A fitted model's guesses for materials that may not exist.

ML-DFT-r2SCAN run on Hf3Au4Ga4 (space group Immm), (010) surface finished: specific surface energy = 1.32 J m⁻²
ML-DFT-r2SCAN run on Mn21Sn2Zn6(110) (space group Fm-3m, no. 225) finished: specific surface energy = 1.44 J m⁻²
ML-DFT-r2SCAN run on Ti3C2 (space group Pnnm), (010) surface finished: specific surface energy = 2.64 J m⁻²
ML-r2SCAN+rVV10 run on AgZn2AlSe4 (space group I-42m), (102) surface finished: specific surface energy = 0.54 J m⁻²
ML-DFT-PBEsol run on YPdCuSn (space group F-43m), (110) surface finished: specific surface energy = 1.18 J m⁻²
ML-DFT-r2SCAN run on CaGd3Nd3O2Zn(10-1) (space group C2/m, no. 12) finished: specific surface energy = 0.90 J m⁻²
ML-DFT-r2SCAN run on Al3BN4(110) (space group I-42m, no. 121) finished: specific surface energy = 2.12 J m⁻²
ML-DFT-r2SCAN run on Gd2TiO5 (space group Pnma), (101) surface finished: specific surface energy = 0.99 J m⁻²